Source of all values: a machine-learned model estimating the named method's output, not calculations or measurements. Some random noise has been added.

Here the interface segregation energy (lowest-energy interface site minus semiconductor bulk site) for Ti2Cu3 on Si (100) with Se substituting for Si at the interface (remark: an idealized interface) is given by ML-r²SCAN as about -2.7 eV.
Next is the Nb_i defect at the junction of PdCu3 and Si (111) (remark: an idealized interface), where ML-r²SCAN puts the interface segregation energy (referenced to the dopant inside the semiconductor, negative if the best interface site attracts it) at -1.8 eV.
Applied to Cr at an interstitial site at the RhGe (MnP type)/Ge (100) interface (remark: an idealized interface), ML-r²SCAN gives the segregation energy (final minus initial energy as the dopant leaves the semiconductor interior for the best interface site) as -2.87 eV.
Here the bulk-to-interface transfer energy (dopant energy at the best interface site minus that in the semiconductor) for Zn on the Si sublattice at the interface that Si (110) forms with NiB (remark: an idealized interface) is given by ML-r²SCAN as -1.98 eV.
In this work, the dopant segregation energy (best interface site relative to the semiconductor interior, negative if the interface is preferred) for the Ga/Si (111) interface with the Zr interstitial (remark: an idealized interface) at the ML-r²SCAN level is -2.7 eV.
